ML estimates.

With ML-r2SCAN+rVV10 with HSE06 band edges, we obtain for the In_S defect in Bi2In4S9 (space group #11) (at the allowed chemical potentials that minimize its formation energy) (remark: further charges may be stable) a formation energy with Fermi level in mid gap of 1.34 eV.
Calculations on 1L phosphorene supported on RuO2(110) with ML-r2SCAN+rVV10 with HSE06 band edges (remark: this method failed a lab check) yield an electron barrier of 0.35 eV.
With ML-r2SCAN+rVV10, we obtain for a dilute Co solute in palladium (space group #166) a heat of solution from its element of -0.10 eV.
With ML-DFT-r2SCAN, we obtain for Pd8Sn2S (space group #123) (remark: without LO-TO splitting) a top optical phonon of 269 cm⁻¹.
With ML-r2SCAN with hybrid band edges, we obtain for Nd0.6Sc0.4O1.5 deposited on 4H-SiC (remark: a learned potential made the glass; this method failed a lab check; 4f levels left out) an electron barrier of 0.11 eV.
Calculations on a dilute Sn solute in iron (space group #229) with ML-DFT-r2SCAN yield a heat of solution from its element of 0.87 eV.
Calculations on Ca2Rh3O8 (space group #12) with ML-DFT-HSE06 yield a predicted band gap of 1.08 eV.
Calculations on a-SiO2/(Ga,Ho)O_x/a-HfO2 (Ga:Ho = 75:25 in the interlayer) with ML-DFT-r2SCAN (remark: a learned potential made the glass; this method failed a lab check; the HfO2 is largely crystalline) yield a threshold shift of -0.020 V.
With ML-r2SCAN+rVV10, we obtain for amorphous As78Y13B9 oxynitride with 11% N (remark: a learned potential made the glass) a density of 4.32 g/cm³.
With ML-DFT-HSE06, we obtain for BaAgAuS2 (space group #67) a predicted band gap of 1.64 eV.
With ML-DFT-HSE06, we obtain for a (0 0 1) slab of K3NdAs2O8 (space group #11) (from the bulk band edges) (remark: 4f levels left out) an ionization potential of 6.79 eV.
Calculations on Nb5TaN6 (space group #12) with ML-DFT-r2SCAN yield a plasma frequency of 7.39 eV.
Calculations on Hf3ScVSi3 (space group #148) with ML-r2SCAN, quasi-harmonic to first order yield a mean linear thermal expansion at 300 K by r2SCAN of 7.7 10⁻⁶/K.
With ML-DFT-r2SCAN, we obtain for a (10-11) slab of thallium pyrovanadate (space group #164) (from the bulk band edges) an ionization potential of 5.57 eV.
Calculations on BiLa3O6 (space group R-3) with ML-DFT-r2SCAN yield a bulk modulus of 115 GPa.
With ML-r2SCAN+rVV10, quasi-harmonic to first order, we obtain for Li2NaInSb2 (space group #64) a mean linear thermal expansion at 300 K by r2SCAN of 22.5 10⁻⁶/K.
With ML-r2SCANh, we obtain for Ag2BeSiS4 (space group #82) an electronic permittivity of 5.55.
With ML-DFT-r2SCAN, we obtain for a (1 2 1) slab of BaMg5Ti2 (space group #71) a work function of 3.31 eV.
With ML-r2SCAN+U and HSE06, we obtain for Bi2Te2O7 (space group #58) an electronic permittivity of 4.69.
Calculations on a (2 0 -1) slab of Ir3B4 (space group #12) with ML-DFT-r2SCAN yield a surface energy of 1.43 J/m².
Calculations on the O_N defect in Y2Ga3N5 (space group #2) with ML-r2SCAN with HSE06 band edges (remark: further charges may be stable) yield a transition level above valence band (+1/0) of 2.75 eV.
Calculations on Ca8HgGe15O40 (space group #6) with ML-DFT-r2SCAN (remark: without LO-TO splitting) yield a top optical phonon of 824 cm⁻¹.
With ML-DFT-HSE06, we obtain for Cu2PtCO6 (space group #146) a predicted band gap of 2.32 eV.
With ML-r2SCAN+rVV10, we obtain for Li2TeI6 (space group R-3) a shear modulus of 8.5 GPa.